Approximate values: calculated results with some random noise added.

Approximate r2SCAN energy barrier for migration along [0 1 0] for diffusion of O-site N via O vacancies in zircon-type hafnium orthosilicate (I4_1/amd, q = -1) (remark: At the highest saddle the closed shell isn't the lowest electronic state): about 4.07 eV.
For a system consisting of the (N_{O}–Si_{Zr}) defect complex in monoclinic zirconium oxide (P2_1/c) (remark: the host may rearrange around N_O–Si_Zr(+7); N_O–Si_Zr(+7) may not be converged), the approximate HSE06 metastable transition level (6+/7+) above Ev is about 1.32 eV.
Question: For the (S_{N}–Si_{Al}) defect complex in w-aluminum nitride, what is the double donor level (1+/2+) above Ev in approximate PBE0? Answer: about 4.47 eV.
Within approximate HSE06, the metastable triple donor level (2+/3+) above Ev for a vacancy of O next to a vacancy of O in wurtzite ZnO (P63mc) comes to 0.55 eV.
Approximate HSE06 | La on Hf's site next to Si on Hf's site in HfSiO4 (I41/amd) | triple acceptor level (3-/2-) above Ev | 6.03 eV
The interfacial segregation energy (Ge bulk reference) obtained with approximate HSE06 for Cl in an interfacial interstitial site of the Ge-on-Si(111) heterostructure (impurity sheet density 1.95×10¹⁴ cm⁻²) (remark: another sort of site lies lower) is -0.07 eV.
For reference, the approximate PBE0 donor level (0/1+) above Ev for N on O's site next to a vacancy of O in α-quartz GeO2 (P3121) (remark: N_O–v_O(+1) has rearranged away from the named sites; N_O–v_O(0) has rearranged away from the named sites) is 3.87 eV.
Estimated valence band offset of BiClTe with respect to ZrNBr for a bilayer with ZrNBr on top of BiClTe (remark: this method failed a lab check: barrier for holes) (approximate r2SCAN+rVV10 with HSE06 band edges): about 1.0 eV.
Q: What is the approximate r2SCAN three-dimensional diffusion barrier (upper limit) for Ga diffusing interstitially in wurtzite beryllia (P6_3mc, q = +3)? A: about 2.7 eV.
For the vacancy–solute binding energy (positive values indicate attraction) of diffusion of Rh-site Ag via Rh vacancies in fcc metallic rhodium (Fm-3m), approximate r2SCAN yields 0.2 eV.
Next is the (S_{N}–Sn_{Ga}) defect complex in wurtzite gallium(III) nitride, where approximate r2SCAN puts the lowest obtained energy ΔE_min at 3.74 Å defect spacing and charge +2, measured from the closest-pair configuration at about -0.51 eV.
Here the binding energy of the complex (positive means attraction) for neutral defects for the (Nb_{Zr}–O_{i}) defect complex in monoclinic zirconium oxide (P2_1/c) is given by approximate HSE06 as 0.8 eV.
